Surrogate-model predictions

According to ML-estimated r2SCAN+rVV10, NaCl-type NdTe(100) on orthorhombic Cu₂SnTe₃(010) has a work per unit area to separate the interface into two free surfaces of 0.8 J m-2. At the ML-estimated r2SCAN+rVV10 level, orthorhombic CdP₂(100) on orthorhombic perovskite LaCrO₃(100) shows a work per unit area to separate the interface into two free surfaces of 1.12 J m-2. According to ML-estimated r2SCAN+rVV10, rhombohedral Sr₃P₂O₈(0001) on trigonal SrSb₂O₆(112̄0) has a work per unit area to separate the interface into two free surfaces of 0.85 J m-2. According to ML-estimated r2SCAN+rVV10, tetragonal Ag₂BaGeS₄(001) on cubic Lu₂Ti₂O₇(100) has a work per unit area to separate the interface into two free surfaces of 1.18 J m-2. At the ML-estimated r2SCAN+rVV10 level, trigonal SrZn₂As₂(101̄1) on rhombohedral TlBiS₂(011̄2) shows a work per unit area to separate the interface into two free surfaces of 0.57 J m-2. According to ML-estimated r2SCAN+rVV10, NaCl-type NdS(100) on hexagonal CuScO₂(112̄2) (remark: this method failed a lab check: work of separation) has a work per unit area to separate the interface into two free surfaces of 1.74 J m-2. At the ML-estimated r2SCAN+rVV10 level, the interface between Cu(111) and SrMoO₄(112) (scheelite structure) (remark: this method failed a lab check: a work of adhesion's change between two substrates) shows a reversible work per unit area to separate the interface into two free surfaces of 0.7 J m-2. According to ML-estimated r2SCAN+rVV10, body-centered cubic Nb(111) on face-centered cubic Au(110) has a work per unit area to separate the interface into two free surfaces of 4.22 J m-2.